Machine-learning estimates, not calculations

1. β-Si3N4, one Na atom in place of a host Si atom immediately neighbouring I at a site normally held by N: estimated HSE06 binding energy, neutral complex from neutral partners 7.76 eV
2. 3C-SiC, Cl on C's site next to interstitial H: estimated HSE06 (remark: shallow levels aren't counted) (+1/0) level measured from the valence band maximum 2.19 eV
3. wurtzite GaN, Te on the N sublattice and Ge substituting for Ga on neighbouring sites: ML-predicted HSE06 stabilization energy of the pair in Ge_Ga(+1) + Te_N(+1) → Ge_Ga–Te_N(+2) -0.57 eV
4. rock-salt MgO, Mg vacancy next to a V_Mg vacancy: surrogate HSE06 binding energy of the complex formed via v_Mg(-2) + v_Mg(-2) → v_Mg–v_Mg(-4) -1.57 eV